Q: What does ML-r2SCAN give for the a-SiO2/a-HfO2 interface with Tb–Sm oxide interlayer (cation ratio 75:25) (remark: a learned potential made the glass; this method failed a lab check; the HfO2 is largely crystalline)?
A: The gate threshold voltage shift is -0.436 V.